Neural-network predictions for materials that may not exist (not calculations):

Calculations on Hf₁₆Nb₈PdPt₇ (space group Pca2₁) with ML-r²SCAN yield a formation energy of -0.61 eV/atom. With ML-r²SCAN, we obtain for a neutral tin vacancy in SrCr₆Sn₆ (space group Amm2) (Sn-rich) a formation energy of 1.49 eV. With ML-r²SCAN, we obtain for HfTi3Os4AsGe3 (space group P-43m) an estimated band gap of 0.00 eV. With ML-r²SCAN+rVV10, we obtain for C₁₅H₁₀AgN₅O₄ (space group P2₁) a bulk modulus of 17.3 GPa. With ML-HSE06 with spin–orbit coupling, we obtain for the In₀.₈₇₅Al₀.₁₂₅As₀.₃₁₂₅P₀.₆₈₇₅/AlGaSb (75% Al) heterojunction, strained to GaSb (001) (remark: this method failed a lab check) an electron barrier from the first layer into the second of 0.95 eV. With ML-r²SCAN, we obtain for the (001) surface of MnRh5B2 (space group Immm) a surface energy of 2.04 J/m2. With ML-r²SCAN, we obtain for Ti2Ni2RhCoAl2 (space group P-4m2) a formation energy of -0.71 eV/atom. Calculations on W₂Co₃Cu(0001) (space group P6₃/mmc) with ML-r²SCAN yield a surface energy of 2.72 J/m2. Calculations on Cu₁₄Au(210) (space group P4₂/mnm) with ML-r²SCAN yield a surface energy of 1.66 J/m2. Calculations on Al on Zn's site in Cu2ZnSiSe2S2 (space group C2) with ML-HSE06 (remark: further charges may be stable) yield a transition level above valence band (+1/0) of 2.01 eV. With ML-RPBE, we obtain for Sr₂CaYS₄(101) (space group P2/m) an adsorption energy of N by RPBE of 0.80 eV. With ML-HSE06, we obtain for a-Si₁₇.₇Y₁₅.₅Ta₄.₅O₄₆.₇N₁₅.₆ (remark: a learned potential made the glass) an estimated gap with tail states of 4.14 eV. With ML-r²SCAN with hybrid band edges, we obtain for a Si channel with a Nb₀.₉Hf₀.₁O₂.₄₅ dielectric (remark: a learned potential made the glass; this method failed a lab check) an electron barrier of 0.21 eV. Calculations on a-Nb₃₃.₈Zr₂.₂O₁₄.₇N₄₉.₃ with ML-r²SCAN+rVV10 (remark: a learned potential made the glass) yield a Young's modulus of 141 GPa. Calculations on nitrogen substituting for oxygen in cubic thallium(III) oxide with ML-HSE06 (remark: further charges may be stable) yield a transition level above valence band (0/-1) of 0.99 eV. Calculations on Mg₄PdAu₃ (space group R3̄m) with ML-r²SCAN yield a shear modulus of 34.9 GPa. With ML-r²SCAN, we obtain for Hf₄CoPd(102) (space group P4/mcc) a work function of 3.83 eV. Calculations on the (1-11) surface of Nb4FeCo7Ni4 (space group P1) with ML-r²SCAN yield a work function of 4.61 eV. With ML-r²SCAN+rVV10, we obtain for amorphous silicon strontium oxide (Si₀.₆₈Sr₀.₃₂O₁.₆₈) (remark: a learned potential made the glass) a formation energy of -3.12 eV/atom. Calculations on BaIn₃Nb₄O₁₂ (space group R3̄m) with ML-HSE06 yield an estimated band gap of 0.00 eV. With ML-r²SCAN, we obtain for Cs₃LiF₄ (space group C2/m) a static dielectric constant of 8.5. Calculations on MoB₂ (101̄4) [R3̄m] on an In₆WO₁₂ (123̄1̄) [R3̄] substrate with ML-r²SCAN+rVV10 with HSE06 band edges (remark: this method failed a lab check) yield an electron barrier of 0.14 eV. Calculations on Li on Hg's site in Ag4HgGe2S7 (space group Cc) (in the growth that favours it most) with ML-r²SCAN with HSE06 band edges (remark: further charges may be stable) yield a formation energy with Fermi level in mid gap of 0.02 eV. Calculations on a-ITZO (Zn:In:Sn = 49:32:19) with ML-r²SCAN+rVV10 (remark: a learned potential made the glass) yield a formation energy of -1.68 eV/atom.